ML-r2SCAN+rVV10 with HSE06 band edges predicts that Fm-3m Pt(111) on R-3m Ba3P2O8(0001) (remark: this method failed a lab check) has a Schottky barrier height for electrons of 5.46 eV. ML-r2SCAN+rVV10 predicts that the TiN(001)/Sr-terminated orthorhombic perovskite-structured SrHfO₃(010) interface (remark: this method failed a lab check) has a work of separation W_sep of 0.95 J/m2. ML-HSE06 predicts that Cs₆CuGe₈Au (space group Fmm2, No. 42) has an estimated E_gap of 1.55 eV. ML-r2SCAN+rVV10 gives the HfN(100)/SnS₂ monolayer contact an ideal work of separation (unrelaxed) of 3.77 J/m2. ML-r2SCAN predicts that BiNbO4 (space group P-1) has an estimated E_gap of 3.03 eV. ML-r2SCAN predicts that Ca₅Sn₂N₆ (space group P-1, No. 2) (remark: without LO-TO splitting) has a maximum zone-center phonon frequency (no LO-TO splitting) of 685 cm-1. ML-r2SCAN+rVV10 predicts that amorphous B65H35 at 2.347 g/cm³ (remark: a learned potential made the glass) has a ΔE_f of 0.19 eV atom⁻¹. ML-r2SCAN, quasi-harmonic to first order gives KNa₄Ba₄V₄O₁₆F (space group I-4, No. 82) a mean linear thermal expansion coefficient at 300 K from r2SCAN of 17.6 ppm/K.